Within ML-r2SCAN, Ti2Ag10Y in #69 is found to have an estimated energy gap of 0.00 eV.